Surrogate-model predictions

[ML-r²SCAN+rVV10] Ir(111) on Hf-ended SrHfO3(101) (orthorhombic perovskite structure) (remark: this method failed a lab check: a work of adhesion's change between two substrates): work of separation = 1.6 J/m²